Task: estimate the ML-r2SCAN result for hexagonal Ca3C3Se in P-6m2.
Answer: refractive index 2.3